Estimated by a model fitted to DFT

compound; functional; remark; result
Ge2Sb2Te5 (0001) with a VN (100) overlayer; estimated r²SCAN+rVV10; this method failed a lab check: work of separation; work of separation (WoS) 0.57 J/m²
Cmce LaOS(201) on P4/nmm AcOBr(001); estimated r²SCAN+rVV10; -; work of separation (WoS) 0.34 J/m²
Sr (0001) with a TmAu (111) overlayer; estimated r²SCAN+rVV10; -; work of separation (WoS) 1.69 J/m²
ZnCr2O4 (110) with a Sr2Nb2O7 (010) overlayer; estimated r²SCAN+rVV10; -; work of separation (WoS) 1.19 J/m²
interface between CuPd (110) and RhSi (110) (FeSi type); estimated r²SCAN+rVV10; this method has passed no lab check, and failed one on pairs that react; interfacial cleavage energy 3.38 J/m²
InN (10-10) with an AlInN2 (100) [wurtzite (11-20)] overlayer; estimated r²SCAN+rVV10; -; work of separation (WoS) 2.05 J/m²
Ba2ZnBi2 (011) with a CoPt (100) overlayer; estimated r²SCAN+rVV10; this method failed a lab check: work of separation; work of separation (WoS) 2.3 J/m²
BaMg2As2 (0001) with a V3B4 (001) overlayer; estimated r²SCAN+rVV10; this method failed a lab check: work of separation; work of separation (WoS) 1.79 J/m²
HfN (100) with a Nb5Se4 (100) overlayer; estimated r²SCAN+rVV10; -; work of separation (WoS) 0.89 J/m²
PtSi (100) with a hexagonal Co (10-10) overlayer; estimated r²SCAN+rVV10; -; work of separation (WoS) 3.51 J/m²
tetragonal MoO2 (100) with a TiRu (110) overlayer; estimated r²SCAN+rVV10; -; work of separation (WoS) 3.22 J/m²
Li (111) with a Ti2O (0001) overlayer; estimated r²SCAN+rVV10; -; work of separation (WoS) 3.32 J/m²
KCuO2 (010) with a WB (001) overlayer; estimated r²SCAN+rVV10; this method failed a lab check: work of separation; work of separation (WoS) 0.37 J/m²
interface between Sr (111) and Sr-ended SrMoO3 (001) (cubic perovskite type); estimated r²SCAN+rVV10; this method has passed no lab check, and failed one on pairs that react; interfacial cleavage energy 0.92 J/m²
TlBr (110) with a LaGaO3 (100) overlayer; estimated r²SCAN+rVV10; -; work of separation (WoS) 0.7 J/m²
Cu2CdGeTe4 (001) with an Ag (100) overlayer; estimated r²SCAN+rVV10; this method failed a lab check: work of separation; work of separation (WoS) 1.04 J/m²